A fitted model's guesses for known or invented materials:

Compound, Space group, System, Functional, Remark, Midgap formation energy [eV]
HfSn6S8, P-3m1, "Sn on Hf's site, in the growth that favours it most", ML-r2SCAN with HSE06 band edges, further charges may be stable, 0.09
Be₂GeSiP₄, I4̄, "Li incorporated on the Be sublattice (LiBe), growth conditions most conducive to defect formation", ML-r2SCAN with HSE06 band edges, further charges may be stable, 1.03
Dy₃CuGeSe₇, P6₃, "Zr incorporated on the Dy sublattice (ZrDy), growth conditions most conducive to defect formation", ML-r2SCAN with HSE06 band edges, further charges may be stable, 0.87
K7Na14Be7Bi7Se18O12, P1, "Ca on Na's site, in the growth that favours it most", ML-r2SCAN with HSE06 band edges, further charges may be stable, 0.60
Ba₂GeSb₄S₁₀, P4₂/mbc, "Li in an interstitial position (Liᵢ), growth conditions most conducive to defect formation", ML-r2SCAN+rVV10 with HSE06 band edges, further charges may be stable, 0.53
BaZr₄(PO₄)₆, R3̄, "Y incorporated on the Ba sublattice (YBa), growth conditions most conducive to defect formation", ML-r2SCAN with HSE06 band edges, further charges may be stable, 1.30
Sc₄C₃, I4̄3d, "Sc vacancy (VSc), growth conditions most conducive to defect formation", ML-r2SCAN with HSE06 band edges, further charges may be stable, 2.36
La₂MoO₆, I4₁/acd, "interstitial O (Oᵢ), growth conditions most conducive to defect formation", ML-r2SCAN with HSE06 band edges, further charges may be stable, 2.14